| crystal | theory | remark | total dielectric constant (electronic + ionic) |
|---|---|---|---|
| amorphous Hf₀.₄₄Zr₀.₃₉Si₀.₁₇O₂ | ML-r2SCAN meta-GGA | a learned potential made the glass | 17 |